Surrogate-model predictions

Formula & Space group & System & Method & Result \\
\hline
zircon, ZrSiO4 & - & diffusing Sb interstitials, q = -1 & ML-r2SCAN & migration barrier 0.47 eV \\
WC-type TaN & - & Y_Ta + V_Ta complex & surrogate r2SCAN & hopping barrier for long-range diffusion 3.97 eV \\
ZnO & P63mc & Fe_int [+1], wurtzite & ML-r2SCAN & migration barrier 0.46 eV \\
ZnSe & F-43m & Au_i carrying total charge +1, zinc-blende & surrogate r2SCAN & migration barrier 0.49 eV \\
SiC & P63mc & migration of interstitial Ru, 4H, charge +4 & ML-predicted r2SCAN & rate-limiting migration barrier 3.09 eV \\
Sc2O3 & Ia-3 & interstitial Sn diffusion, bixbyite, charge +2 & ML-predicted HSE06 & migration energy 1.68 eV \\
ZrO2 & P42/nmc & S on the O site paired with a O vacancy with charge 0, tetragonal & surrogate r2SCAN & migration energy 2.76 eV \\
BeO & P63mc & interstitially diffusing Br carrying total charge +1, wurtzite & ML-r2SCAN & long-range migration barrier 1.7 eV \\
Si & Fd-3m & bromine migration by the vacancy mechanism, diamond-cubic, on Si's site, paired with a vacancy of Si, charge +1 & ML-estimated r2SCAN & hopping barrier for long-range diffusion 2.11 eV \\
GeO2 & - & N interstitial [0], rutile & ML-predicted HSE06 & migration enthalpy 1.39 eV \\
NiSi & - & Br_Si–V_Si pair, orthorhombic & ML-estimated r2SCAN & migration energy 1.7 eV \\
zinc-blende InP & - & 0 state of Mo substituting In and migrating via a In vacancy & ML-predicted HSE06 & migration barrier 2.04 eV \\
zinc-blende AlAs & - & substitutional Ba on the Al sublattice diffusing with a Al vacancy carrying total charge -4 & ML-HSE06 & migration barrier 2.39 eV \\
C & - & I(C) diffusing via V(C) in charge state -1, diamond-cubic & ML-estimated r2SCAN & migration barrier 9.76 eV \\
germanium & - & interstitially diffusing Br [+3] & ML-estimated r2SCAN & long-range migration barrier 1.63 eV \\
TaC & Fm-3m & F atom at an interstitial site, rock-salt & estimated r2SCAN & long-range migration barrier 1.14 eV \\
CdTe & F-43m & interstitially diffusing P carrying total charge +3, zinc-blende & ML-HSE06 & hopping barrier for long-range diffusion 1.1 eV \\
rhombohedral LiTaO3 & - & Si interstitial, q = +4 & ML-predicted r2SCAN & energy barrier for diffusion (excluding formation) 2.51 eV \\
ZnTe & F-43m & migration of interstitial zirconium, zinc-blende, charge +2 & estimated r2SCAN & migration barrier 1.24 eV \\
HfSiO4 & I41/amd & Co atom at an interstitial site with charge +2, zircon-type & ML-estimated r2SCAN & hopping barrier for long-range diffusion 0.61 eV \\
wurtzite GaN & - & Re_Ga-V_Ga pair [+1] & ML-estimated HSE06 & long-range migration barrier 3.07 eV \\
ZnS & F-43m & interstitial Hf atom carrying total charge +1, zinc-blende & estimated r2SCAN & hopping barrier for long-range diffusion 1.42 eV \\
TiO2 & P42/mnm & Fe on interstitial sites [0], rutile & ML-r2SCAN & activation energy for migration 0.65 eV \\
Ga2O3 & C2/m & diffusing Pd interstitials in charge state +2, β-phase & ML-HSE06 & activation energy for migration 0.84 eV \\